Machine-learning estimates, not calculations

* Si-I, nearest-neighbour pair of substitutional N on the Si site and the Li interstitial: surrogate HSE06 (remark: shallow levels aren't counted) (+1/0) level measured from the valence band maximum 0.01 eV